Output of a DFT surrogate for known or invented materials (not first-principles results):

ML-r2SCAN+rVV10 gives 2L-InTeBr (remark: this method failed a lab check) a work of separation of 0.203 J/m².
ML-r2SCAN+rVV10 predicts that 2L-NiS<sub>2</sub> (remark: this method failed a lab check) has a work of separation of 0.448 J/m².
ML-r2SCAN+rVV10 gives bilayer LiAlP2S6 (remark: this method failed a lab check) a work of separation of 0.230 J/m².
ML-r2SCAN+rVV10 predicts that 2L-SbI<sub>3</sub> (remark: this method failed a lab check) has a work of separation of 0.192 J/m².
ML-r2SCAN+rVV10 gives bilayer AsAgP2Se6 (remark: this method failed a lab check) a work of separation of 0.271 J/m².
ML-r2SCAN+rVV10 gives bilayer Ca3Cd2O4Br2 (remark: this method failed a lab check) a work of separation of 0.310 J/m².
ML-r2SCAN+rVV10 gives bilayer Ti5P2Se4 (remark: this method failed a lab check) a work of separation of 0.389 J/m².
ML-r2SCAN+rVV10 predicts that bilayer TaTe2 (remark: this method failed a lab check) has a work of separation of 0.413 J/m².